Values estimated by a neural network

ML-r²SCAN run on hexagonal Sc2RhAl3 in P63/mmc, No. 194 finished: density = 4.5 g/cm³
ML-r2SCAN+rVV10 run on KBr(100) on a GdGaO3(001) substrate finished: interface dipole = -1.2 eV